Estimated by a model fitted to DFT

ML-r2SCAN+rVV10 predicts that a hexagonal TaB2 (0001)/tetragonal CuAl2 (211) junction has a W_sep of 4.1 J m-2.